Estimates from a network trained on simulations for real and hypothetical materials

formula; functional; remark; barrier height for holes going from LaAlO₃ to AgNbO₃ [eV]
LaAlO₃/AgNbO₃ heterostructure, coherently strained to (001)-oriented Ba₀.₅Sr₀.₅TiO₃; an ML model of a dielectric-dependent hybrid with spin–orbit coupling; this method failed a lab check; -0.78